{"formula": "Ca2TiGa3", "sg": "I4/m", "xc": "ML-r²SCAN", "interband part of Im ε(ω) at a photon energy of 2 eV": 19.3}
{"formula": "VSn2BAu", "sg": "P3m1", "xc": "ML-r²SCAN", "interband part of Im ε(ω) at a photon energy of 2 eV": 25.8}
{"formula": "Nb5Au4Se4", "sg": "I4/m", "xc": "ML-r²SCAN", "interband part of Im ε(ω) at a photon energy of 2 eV": 19.3}
{"formula": "ordered Ti5Se0.5S1.5", "sg": "P4mm", "xc": "ML-r²SCAN+rVV10", "interband part of Im ε(ω) at a photon energy of 2 eV": 21.8}
{"formula": "Ni15Sn4Pa", "sg": "P4/mmm", "xc": "ML-r²SCAN", "interband part of Im ε(ω) at a photon energy of 2 eV": 21.1}
{"formula": "Ti4Nb4Al4SiRu3", "sg": "Imma", "xc": "ML-r²SCAN", "interband part of Im ε(ω) at a photon energy of 2 eV": 27.5}
{"formula": "Hf2TaRu5B2", "sg": "R3", "xc": "ML-r²SCAN", "interband part of Im ε(ω) at a photon energy of 2 eV": 23.3}
{"formula": "Na3UTi2S6", "sg": "C2/m", "xc": "ML-r²SCAN", "interband part of Im ε(ω) at a photon energy of 2 eV": 1.53}
{"formula": "Ca2ZrNi9", "sg": "R-3m", "xc": "ML-r²SCAN", "interband part of Im ε(ω) at a photon energy of 2 eV": 21.1}
{"formula": "YIr6Si4", "sg": "P-6m2", "xc": "ML-r²SCAN", "interband part of Im ε(ω) at a photon energy of 2 eV": 18.5}
{"formula": "ordered MnGa1.5In0.5", "sg": "Cmmm", "xc": "ML-r²SCAN", "interband part of Im ε(ω) at a photon energy of 2 eV": 26.4}
{"formula": "NbNiSi", "sg": "Pnma", "xc": "ML-r²SCAN", "interband part of Im ε(ω) at a photon energy of 2 eV": 21.8}
{"formula": "MoNi9Al2", "sg": "P4/mmm", "xc": "ML-r²SCAN", "interband part of Im ε(ω) at a photon energy of 2 eV": 31.5}
{"formula": "Ti5Al2Sn", "sg": "Fmmm", "xc": "ML-r²SCAN", "interband part of Im ε(ω) at a photon energy of 2 eV": 19.7}
{"formula": "Y2Sb", "sg": "I4/mmm", "xc": "ML-r²SCAN+rVV10", "interband part of Im ε(ω) at a photon energy of 2 eV": 8.4}
{"formula": "Ac8Rh5", "sg": "C2/m", "xc": "ML-r²SCAN", "interband part of Im ε(ω) at a photon energy of 2 eV": 14.6}
{"formula": "Zn2FePt12", "sg": "I4/m", "xc": "ML-r²SCAN", "interband part of Im ε(ω) at a photon energy of 2 eV": 28.7}
{"formula": "ThZn6Si2Ni7Ag2", "sg": "Fd-3m", "xc": "ML-r²SCAN", "interband part of Im ε(ω) at a photon energy of 2 eV": 18.2}
{"formula": "Cr2Rh3", "sg": "I4/mmm", "xc": "ML-r²SCAN", "interband part of Im ε(ω) at a photon energy of 2 eV": 29.8}
{"formula": "Eu6Pd5Fe", "sg": "Immm", "xc": "ML-r²SCAN", "interband part of Im ε(ω) at a photon energy of 2 eV": 15.8}
{"formula": "IrIn6Sb2", "sg": "P-62m", "xc": "ML-r²SCAN", "interband part of Im ε(ω) at a photon energy of 2 eV": 29.4}
{"formula": "Y3AsC3", "sg": "Cmcm", "xc": "ML-r²SCAN", "interband part of Im ε(ω) at a photon energy of 2 eV": 9.4}
{"formula": "PtAgIn4", "sg": "P4/mmm", "xc": "ML-r²SCAN", "interband part of Im ε(ω) at a photon energy of 2 eV": 15.9}
{"formula": "MgPd3", "sg": "Pm-3m", "xc": "ML-r²SCAN", "interband part of Im ε(ω) at a photon energy of 2 eV": 15.7}